Machine-learning estimates, not calculations

- V3B4(110)/Ag2GeS3(110): ML-estimated r2SCAN+rVV10 (remark: this method failed a lab check: work of separation) ideal work of separation (W_sep) 2.1 J m⁻²
- Hf(0001) on NiSi2(111) (fluorite structure): ML-estimated r2SCAN+rVV10 (remark: this method has passed no lab check, and failed one on pairs that react) separation work 3.7 J m⁻²